orthorhombic Zn2BiSr2 (Immm) was studied in ML-r2SCAN+rVV10, where its ħω_p (max) equals 5.01 eV. Within ML-DFT (r2SCAN), Ca3InSbO7 (Fmmm) is found to have a κ_L,min of 1.37 W m⁻¹ K⁻¹. RuReSiO8 (C2221) was studied in ML-r2SCAN+rVV10, where its predicted direct band gap equals 1.05 eV. Within ML-r2SCAN + spin-orbit coupling, orthorhombic PdRb2I2Cl2 (Cmmm) is found to have a conduction band spin-splitting energy of 0.0 meV.